Estimated by a model fitted to DFT

At the surrogate r2SCAN+rVV10 level, P6_422 TaSi2 (10-11) deposited on I4/mmm VNi3 (001) shows a work of separation per unit area of 4.79 J/m².

At the surrogate r2SCAN+rVV10 level, P2_1 HfZrO4 (001) [ferroelectric hafnia (100)] deposited on Fm-3m LaN (100) shows a work of separation per unit area of 1.76 J/m².

At the surrogate r2SCAN+rVV10 level, P42/mnm SnO2(101) on R-3 In6WO12(0001) shows a work of separation per unit area of 1.37 J/m².

According to surrogate r2SCAN+rVV10, Fddd TiGe2 (111) deposited on P6_3/mmc C (0001) has a work of separation per unit area of 0.42 J/m².

At the surrogate r2SCAN+rVV10 level, Pm-3m YMg (100) deposited on Pnnm In4Se3 (010) (remark: this method failed a lab check: work of separation) shows a work of separation per unit area of 1.89 J/m².

At the surrogate r2SCAN+rVV10 level, the Zn (0001)–Ta-terminated Ta2B (001) interface (remark: this method has passed no lab check, and failed one on pairs that react) shows an interface separation energy of 3.12 J/m².

At the surrogate r2SCAN+rVV10 level, P6/mmm NbB2(11-20) on I4/mcm CsN3(100) (remark: this method failed a lab check: work of separation) shows a work of separation per unit area of 0.84 J/m².

According to surrogate r2SCAN+rVV10, Pm-3m ScPd3 (110) deposited on Pnma CaTiO3 (010) (remark: this method failed a lab check: work of separation) has a work of separation per unit area of 1.83 J/m².

According to surrogate r2SCAN+rVV10, F-43m TiNiSn (110) deposited on R-3m RbLaS2 (10-14) has a work of separation per unit area of 1.1 J/m².

At the surrogate r2SCAN+rVV10 level, Im-3m Ta (110) deposited on P2_1/c CaTiSiO5 (100) (remark: this method failed a lab check: work of separation) shows a work of separation per unit area of 2.17 J/m².

According to surrogate r2SCAN+rVV10, the CoAl (110)–Ta2Si (112) interface (remark: this method has passed no lab check, and failed one on pairs that react) has an interface separation energy of 3.78 J/m².

At the surrogate r2SCAN+rVV10 level, Pm-3m YbIn (110) deposited on R-3m Y2C (0001) shows a work of separation per unit area of 2 J/m².

According to surrogate r2SCAN+rVV10, P6_3/mmc Zr (0001) deposited on Cmcm HfSi2 (021) has a work of separation per unit area of 3.82 J/m².

At the surrogate r2SCAN+rVV10 level, Fd-3m LaPt2(110) on Pmc21 AlGaN2(100) [wurtzite (11-20)] (remark: this method failed a lab check: work of separation) shows a work of separation per unit area of 2.15 J/m².

According to surrogate r2SCAN+rVV10, Pa-3 ZnSe2 (100) deposited on P2_12_12_1 As2O5 (100) has a work of separation per unit area of 1.26 J/m².

According to surrogate r2SCAN+rVV10, Pm-3m MgPd (111) deposited on F-43m ZnSe (111)A (remark: this method failed a lab check: work of separation) has a work of separation per unit area of 1.33 J/m².

According to surrogate r2SCAN+rVV10, I4_1/amd Mo2N (100) deposited on P6_3/mmc AlTi4N3 (0001) has a work of separation per unit area of 4.74 J/m².

According to surrogate r2SCAN+rVV10, Cmc21 MoP2(111) on P-3m1 ZrSe2(0001) (remark: this method failed a lab check: work of separation) has a work of separation per unit area of 0.45 J/m².

According to surrogate r2SCAN+rVV10, I4/mmm MoSi2 (110) deposited on F-43m ZnSe (111)B (remark: this method failed a lab check: work of separation) has a work of separation per unit area of 1.17 J/m².

According to surrogate r2SCAN+rVV10, I4/mmm Th2N2Te(101) on Immm Na2PtO2(011) has a work of separation per unit area of 0.98 J/m².

At the surrogate r2SCAN+rVV10 level, the Zr (0001)–Sr-terminated SrZrO3 (101) interface (remark: this method failed a lab check: a work of adhesion's change between two substrates) shows an interface separation energy of 1.53 J/m².

At the surrogate r2SCAN+rVV10 level, P-3m1 TiSe2 (0001) deposited on Fm-3m Ir (100) shows a work of separation per unit area of 1.77 J/m².

At the surrogate r2SCAN+rVV10 level, Fm-3m LiI (111) deposited on R-3m KSmS2 (0001) shows a work of separation per unit area of 0.67 J/m².

At the surrogate r2SCAN+rVV10 level, C2/m TaTe2 (20-1) deposited on Fdd2 PdF4 (010) (remark: this method failed a lab check: work of separation) shows a work of separation per unit area of 1.06 J/m².

According to surrogate r2SCAN+rVV10, Fm-3m Pt(100) on Pnma Ni2Ge(101) has a work of separation per unit area of 3.97 J/m².

According to surrogate r2SCAN+rVV10, P4/nmm ZrSiS (001) deposited on P6_3/mmc Pt2B (0001) has a work of separation per unit area of 1.65 J/m².

At the surrogate r2SCAN+rVV10 level, P6/mmm NbAu2 (10-11) deposited on Fm-3m HfN (100) shows a work of separation per unit area of 2.6 J/m².

At the surrogate r2SCAN+rVV10 level, Fm-3m HfC(100) on P63/mmc Re(0001) shows a work of separation per unit area of 3.68 J/m².

According to surrogate r2SCAN+rVV10, Fm-3m TaN (100) deposited on P4/mmm BaNb4O6 (001) has a work of separation per unit area of 1.9 J/m².

According to surrogate r2SCAN+rVV10, Fm-3m Be2C (111) deposited on Fm-3m Li2Te (111) has a work of separation per unit area of 0.34 J/m².

At the surrogate r2SCAN+rVV10 level, Fm-3m YH2 (110) deposited on P6/mmm BaAg5 (11-21) shows a work of separation per unit area of 1.53 J/m².

According to surrogate r2SCAN+rVV10, Fm-3m PrH2 (111) deposited on I-42d AgInS2 (101) (remark: this method failed a lab check: work of separation) has a work of separation per unit area of 1.48 J/m².